Estimated by a model fitted to DFT

| Formula | Theory | Remark | Work of separation [J/m²] |
|---|---|---|---|
| KMgF3(110)–Co(0001) interface | estimated r2SCAN+rVV10 | this method failed a lab check: a work of adhesion's change between two substrates | 0.5 |
| TaB(101)–Ce(111) interface | estimated r2SCAN+rVV10 | this method has passed no lab check, and failed one on pairs that react | 3.5 |
| cubic TmAu(110)/hexagonal PbI2(0001) | estimated r2SCAN+rVV10 | this method failed a lab check: work of separation | 0.7 |
| α-cristobalite-type SiO2(111)–Al(111) interface | estimated r2SCAN+rVV10 | this method failed a lab check: a work of adhesion's change between two substrates | 0.8 |
| monoclinic TaSe3(10-2)/cubic AuZn(100) | estimated r2SCAN+rVV10 | - | 1.3 |
| trigonal Ni2In3(10-10)/monoclinic HfZrO4(10-2) [ferroelectric hafnia (210)] | estimated r2SCAN+rVV10 | this method failed a lab check: work of separation | 1.2 |
| 1T-PtTe2(0001)/tetragonal VNi3(001) | estimated r2SCAN+rVV10 | - | 2.2 |
| trigonal Sc2C(0001)/cubic LaZn(100) | estimated r2SCAN+rVV10 | - | 2.4 |
| tetragonal Ti5Se4(110)/fcc Cu(110) | estimated r2SCAN+rVV10 | - | 1.7 |
| orthorhombic CaBr2(100)/cubic SrZrO3(100) | estimated r2SCAN+rVV10 | - | 0.3 |
| tetragonal MoO2(100)/ilmenite-type CaSnO3(01-12) | estimated r2SCAN+rVV10 | this method failed a lab check: work of separation | 1 |
| cubic LaNi2(111)/trigonal MgBe2N2(0001) | estimated r2SCAN+rVV10 | this method failed a lab check: work of separation | 1.4 |
| P-3m1 BaMg2As2(0001) on Cmc21 K2Se3(110) | estimated r2SCAN+rVV10 | - | 0.4 |
| hexagonal Ta4AlC3(0001)/tetragonal Mo2B(211) | estimated r2SCAN+rVV10 | - | 5.5 |
| I4/m Ti4O5(100) on Fm-3m Pt(110) | estimated r2SCAN+rVV10 | - | 4.3 |
| tetragonal Ir3Si(101)/CsCl-type HoHg(110) | estimated r2SCAN+rVV10 | - | 3.6 |
| P63/mmc Er(0001) on I41/amd TbPO4(100) | estimated r2SCAN+rVV10 | this method failed a lab check: work of separation | 1.8 |
| hexagonal Sm(0001)/monoclinic MnPS3(001) | estimated r2SCAN+rVV10 | this method failed a lab check: work of separation | 2.1 |
| Heusler Co2FeSi(111)/rhombohedral NaTmS2(0001) | estimated r2SCAN+rVV10 | this method failed a lab check: work of separation | 1 |
| Ga(010) on MoO2(−101) (tugarinovite structure) | estimated r2SCAN+rVV10 | this method has passed no lab check, and failed one on pairs that react | 1.2 |
| cubic C(100)/β-Ba2TiO4(10-1) | estimated r2SCAN+rVV10 | - | 2.3 |
| orthorhombic Ag3Sn(021)/tetragonal Sn(101) | estimated r2SCAN+rVV10 | - | 1.3 |
| trigonal Co2AlSi2(0001)/hcp Er(10-10) | estimated r2SCAN+rVV10 | - | 3.6 |
| hexagonal Ti2GaC(0001)/tetragonal YB4(110) | estimated r2SCAN+rVV10 | - | 4.5 |